Estimated by a model fitted to DFT

estimated r2SCAN+rVV10 predicts that Fm-3m ScSe(100) on Im-3m Na(100) has a work of separation of 0.4 J/m².

estimated r2SCAN+rVV10 gives InGaAs$_2$ (001) [zincblende (100)] with a Pt (100) overlayer (remark: this method failed a lab check: work of separation) a work of separation of 2.9 J/m².

estimated r2SCAN+rVV10 gives ScS (100) with an YIr$_2$ (100) overlayer a work of separation of 2.3 J/m².

estimated r2SCAN+rVV10 predicts that NiSi$_2$ (111) with a NbRh$_3$ (100) overlayer has a work of separation of 4.3 J/m².

estimated r2SCAN+rVV10 gives Pm-3m VTc(100) on R-3m Bi2Se3(0001) (remark: this method failed a lab check: work of separation) a work of separation of 2.7 J/m².

estimated r2SCAN+rVV10 gives TaNi$_3$ (001) with a Pa (110) overlayer a work of separation of 4.5 J/m².

estimated r2SCAN+rVV10 predicts that Pm-3m LuMg(100) on Pnma YF3(010) (remark: this method failed a lab check: work of separation) has a work of separation of 1 J/m².

estimated r2SCAN+rVV10 gives Au (111) with a LaGa$_2$ (10-12) overlayer a work of separation of 2.4 J/m².

estimated r2SCAN+rVV10 predicts that SrGd$_2$O$_4$ (001) with a PtTe$_2$ (0001) overlayer (remark: this method failed a lab check: work of separation) has a work of separation of 0.5 J/m².

estimated r2SCAN+rVV10 gives BiInO$_3$ (100) with a BaSnO$_3$ (110) overlayer a work of separation of 2.6 J/m².

estimated r2SCAN+rVV10 gives I4/mmm Gd2BiO2(001) on R-3m LiPb(10-11) a work of separation of 1.6 J/m².

estimated r2SCAN+rVV10 predicts that V$_2$AlC (0001) with a TiRu (110) overlayer has a work of separation of 5.5 J/m².

estimated r2SCAN+rVV10 gives K(110) on MgF2(101) (rutile structure) (remark: this method failed a lab check: a work of adhesion's change between two substrates) a work of separation of 0.4 J/m².

estimated r2SCAN+rVV10 predicts that the Cu (001)–Pd-terminated PdCoO$_2$ (0001) interface (remark: this method has passed no lab check, and failed one on pairs that react) has a work of separation of 4.4 J/m².

estimated r2SCAN+rVV10 predicts that Mg (0001) with a CoB (210) overlayer has a work of separation of 2.6 J/m².

estimated r2SCAN+rVV10 predicts that CsF (110) with a MnO$_2$ (100) overlayer has a work of separation of 0.8 J/m².